Neural-network predictions for materials that may not exist (not first-principles results):

[ML-r2SCAN+rVV10] V(110) on top of α-cristobalite-type SiO2(101) (remark: this method failed a lab check): work of separation = 0.47 J/m²
[ML-r2SCAN+rVV10] Ag(001) on top of ScB2(10−11) (remark: this method failed a lab check): work of separation = 2.18 J/m²
[ML-r2SCAN+rVV10] CuPd(110) on top of VC(110) (remark: this method failed a lab check): work of separation = 3.88 J/m²
[ML-r2SCAN+rVV10] Zn(0001) on top of HfN(001) (remark: this method failed a lab check): work of separation = 1.84 J/m²
[ML-r2SCAN+rVV10] In(101) on YSi(010) (CrB structure) (remark: this method failed a lab check): work of separation = 1.60 J/m²
[ML-r2SCAN+rVV10] Na(110) on top of Si2N2O(010) (remark: this method failed a lab check): work of separation = 1.48 J/m²
[ML-r2SCAN+rVV10] Na(110) on top of VSi-ended V3Si(001) (remark: this method failed a lab check): work of separation = 1.32 J/m²
[ML-r2SCAN+rVV10] Sc(0001) on Ta-ended TaN(10−12) (tungsten carbide structure) (remark: this method failed a lab check): work of separation = 3.72 J/m²
[ML-r2SCAN+rVV10] Mo(110) on YB6(111) (calcium hexaboride structure) (remark: this method failed a lab check): work of separation = 3.42 J/m²
[ML-r2SCAN+rVV10] Re(0001) on YAlO3(010) (orthorhombic perovskite structure) (remark: this method failed a lab check): work of separation = 2.23 J/m²
[ML-r2SCAN+rVV10] Cu(001) on top of ZnTiO3(0001) (remark: this method failed a lab check): work of separation = 1.19 J/m²
[ML-r2SCAN+rVV10] Ag(111) on InTaO4(−111) (wolframite structure) (remark: this method failed a lab check): work of separation = 0.85 J/m²
[ML-r2SCAN+rVV10] Ta(110) on top of Mo2C(101) (remark: this method failed a lab check): work of separation = 4.95 J/m²
[ML-r2SCAN+rVV10] CoAl(110) on Nb2O5(111) (B-type pentoxide structure) (remark: this method failed a lab check): work of separation = 1.27 J/m²
[ML-r2SCAN+rVV10] Be(0001) on GeO2(101) (rutile structure) (remark: this method failed a lab check): work of separation = 2.39 J/m²
[ML-r2SCAN+rVV10] Au(111) on top of Nb2O5(110) (remark: this method failed a lab check): work of separation = 0.68 J/m²
[ML-r2SCAN+rVV10] K(110) on top of B-ended NbB2(0001) (remark: this method failed a lab check): work of separation = 1.72 J/m²
[ML-r2SCAN+rVV10] Ag(001) on top of Mo2B(101) (remark: this method failed a lab check): work of separation = 2.75 J/m²
[ML-r2SCAN+rVV10] Hf(0001) on top of Mg-ended KMgF3(001) (remark: this method failed a lab check): work of separation = 0.77 J/m²
[ML-r2SCAN+rVV10] Mg(0001) on top of Ta-ended ε-TaN-type TaN(0001) (remark: this method failed a lab check): work of separation = 3.33 J/m²
[ML-r2SCAN+rVV10] CuPd(110) on C-ended Ti3AlC(111) (antiperovskite structure) (remark: this method failed a lab check): work of separation = 4.07 J/m²
[ML-r2SCAN+rVV10] Ag(001) on top of Ti-ended TiB2(0001) (remark: this method failed a lab check): work of separation = 3.33 J/m²
[ML-r2SCAN+rVV10] CuZn(110) on CaSnO3(001) (orthorhombic perovskite structure) (remark: this method failed a lab check): work of separation = 1.43 J/m²
[ML-r2SCAN+rVV10] Al(111) on top of Si-ended Mo5Si3(110) (remark: this method failed a lab check): work of separation = 2.40 J/m²
[ML-r2SCAN+rVV10] K(110) on top of MoC(10−11) (remark: this method failed a lab check): work of separation = 0.93 J/m²
[ML-r2SCAN+rVV10] Nb(110) on top of Re-ended ReB2(0001) (remark: this method failed a lab check): work of separation = 5.34 J/m²
[ML-r2SCAN+rVV10] Pt(111) on B-ended MgB2(10−14) (aluminium diboride structure) (remark: this method failed a lab check): work of separation = 3.65 J/m²
[ML-r2SCAN+rVV10] Ni(111) on top of NaF(001) (remark: this method failed a lab check): work of separation = 0.42 J/m²
[ML-r2SCAN+rVV10] Al3Sc(111) on TiB(210) (FeB structure) (remark: this method failed a lab check): work of separation = 3.10 J/m²
[ML-r2SCAN+rVV10] Li(110) on top of quartz-type GeO2(0001) (remark: this method failed a lab check): work of separation = 1.90 J/m²
[ML-r2SCAN+rVV10] Al3Sc(111) on HfSiO4(101) (zircon structure) (remark: this method failed a lab check): work of separation = 1.30 J/m²
[ML-r2SCAN+rVV10] Al(111) on top of KCl(001) (remark: this method failed a lab check): work of separation = 0.23 J/m²